Output of a DFT surrogate for possibly hypothetical materials:

With ML-r²SCAN, we obtain for Ba2Zn7Ni2Pt (space group P21/c, No. 14) a bulk modulus K of 64 GPa.

With ML-r²SCAN, we obtain for amorphous Co77Fe9Si10B4 (remark: a learned potential made the glass) a per-atom formation energy of 0.01 eV/atom.

Calculations on amorphous Ge49Se26Sn25 with ML-r2SCAN with HSE06's shift (remark: a learned potential made the glass; this method failed a lab check) yield an estimated E_Tauc of 0.35 eV.

Calculations on non-crystalline Si–P (22 at.% Si and 78 at.% P) with ML-r²SCAN (remark: a learned potential made the glass) yield a DC dielectric constant of 9.3.

Calculations on LiTi2Ga (space group Fm-3m, No. 225) with ML-r²SCAN yield a formation enthalpy of -0.21 eV/atom.

Calculations on GdGe2NbV8O28 (space group P-1, No. 2) with ML-HSE06 yield an estimated band gap E_g of 3.73 eV.

With ML-r2SCAN+rVV10 with HSE06 band edges, we obtain for monolayer GeS on NbC(100) (remark: this method failed a lab check) an n-type Schottky barrier height of 0.56 eV.

Calculations on B2O3 (diboron trioxide) (space group Cmcm, No. 63) with ML-r²SCAN yield a static dielectric constant κ of 4.30.

Calculations on an O(N) center in CaCN2 (calcium carbodiimide) (space group R-3m, No. 166) with ML-DD-RSH-CAM (remark: further charges may be stable) yield a (0/+) level relative to the valence band maximum of 4.16 eV.

With ML-r2SCAN on a learned potential's paths, we obtain for Ag migration by the interstitial mechanism in Ag7Ga5 (space group C2/m) (path: the easiest) a migration barrier of 0.14 eV.

Calculations on a Mn(Er) center in ErPO4 (erbium(III) phosphate) (space group I41/amd, No. 141) (at the defect's most favorable μ limit) with ML-r2SCAN with HSE06 band edges (remark: further charges may be stable) yield an E_form (E_F at midgap) of -0.69 eV.

Calculations on Mg3Al/amorphous SiO2 with ML-r²SCAN (remark: a learned potential made the glass) yield an unrelaxed interfacial separation energy per unit area of 1.11 J/m².

With an ML model of the study of adsorption in HSE06+D4 (starting from r2SCAN's structures), we obtain for the (0001) Co2Be2B surface (space group P-3m1, No. 164) an oxygen adsorption energy E_ads at the HSE06-D4 level of -1.00 eV.

With ML-r²SCAN, we obtain for BaPd(SeO3)2 (space group C2/c) an electron band mass of 3.9 mₑ.

Calculations on the MnAsTe3 bilayer with ML-r2SCAN+rVV10 (remark: this method failed a lab check) yield a work of separation of 0.331 J/m².

Calculations on tin in ruthenium at 550 K with ML-r²SCAN yield a free energy of grain boundary segregation of -0.70 eV.

Calculations on RbPtSe3 (space group R-3, No. 148) with ML-r2SCAN+rVV10 yield a formation enthalpy of -0.64 eV/atom.

Calculations on the (21-31) Mg3OsO6 surface (space group R-3, No. 148) with ML-r²SCAN yield an electron work function of 5.47 eV.

Calculations on La3Ag3Ga8 (space group Immm, No. 71) with ML-r²SCAN yield an estimated band gap E_g of 0.00 eV.

Calculations on a Vac(O)^{×} center in Ca2MnPtSi2O10 (space group P2/c, No. 13) (oxygen chemical potential at its upper limit) with ML-r²SCAN yield a formation energy of 1.83 eV.

With ML-r²SCAN, we obtain for ZrMn3VFe19B6 (space group C2/m, No. 12) a bulk modulus K of 173 GPa.

Calculations on the (0001) BaMoN2 surface (space group P63/mmc, No. 194) with ML-r²SCAN yield an electron work function of 2.50 eV.

Calculations on a single In ↔ Bi site swap in BiIn (space group P213, No. 198) (charge: 0) with ML-r²SCAN yield a total energy change on exchanging the positions of two nearby atoms of 0.62 eV.

With ML-r2SCAN with HSE06 band edges, we obtain for Zr5Ge3 deposited on ZnO(0001) (remark: this method failed a lab check) an n-type Schottky barrier height of -0.77 eV.

With ML-r²SCAN, we obtain for the (001) HoInO3 surface (space group Pnma, No. 62) (from the bulk band edges) (remark: 4f levels left out) an IP of 5.83 eV.

Calculations on SrReF6 (space group R-3, No. 148) with ML-HSE06 yield an ε_∞ of 2.10.

Calculations on the (201) LiCaB10 surface (space group Cmmm, No. 65) with ML-r²SCAN yield an electron work function of 4.25 eV.

Calculations on the (100) Cd2GaTaN4 surface (space group I-42m, No. 121) with ML-r²SCAN yield an IP of 5.11 eV.

With ML-r²SCAN, we obtain for Mg2Au4Zn (space group C2/m, No. 12) a shear modulus G of 26.2 GPa.

With ML-r²SCAN, we obtain for CuRh4S8 (space group Cmmm, No. 65) an estimated band gap E_g of 0.00 eV.

With ML-r²SCAN, we obtain for Na4ZnTeO6 (space group C2, No. 5) a m_h* of 11.3 mₑ.

With ML-GGA-PBEsol, we obtain for Zn2TiN3 (space group Immm) a resistivity ρ at 300 K of 44.2 μΩ-cm.